Output of a DFT surrogate.

When MgAl2C2(0001) with a LaN(100) overlayer is calculated with ML-r2SCAN+rVV10 with HSE06 band edges, the valence offset (film less substrate) is -0.6 eV.